Estimates for ideal, clean interfaces

## Fm-3m Au(111) on P4/mbm Hf3Ge2(100)
ML-predicted r2SCAN+rVV10 results
work of separation: 3.4 J/m²

## Pm-3m MgAg(110) on Fm-3m NdS(100)
ML-predicted r2SCAN+rVV10 results
work of separation: 1 J/m²

## P-62m CaP(10-10) on Fd-3m Ge(100)
ML-predicted r2SCAN+rVV10 results
work of separation: 1.6 J/m²

## Pm-3m NbRh3(111) on F-43m AgI(110)
ML-predicted r2SCAN+rVV10 results
remark: this method failed a lab check: work of separation
work of separation: 1.3 J/m²